Surrogate-model predictions

{"formula": "polar orthorhombic HfO2", "case": "complex of Mn in place of one Hf atom and a Na_i interstitial", "xc": "ML-HSE06", "binding energy (positive if they attract) (Mn_Hf(+2) + Na_i(+1) → Mn_Hf–Na_i(+3)) [eV]": -0.01}
{"formula": "hexagonal GaN", "case": "Ga interstitial as a nearest neighbour of C substituting for Ga", "xc": "ML-estimated HSE06", "binding energy (positive if they attract) (Fermi level at the valence band's top) [eV]": 1}
{"formula": "4H-SiC", "case": "complex formed by vanadium replacing Si and Pd replacing Si", "xc": "surrogate HSE06 hybrid DFT", "binding energy (positive if they attract) (between neutral defects) [eV]": 0.68}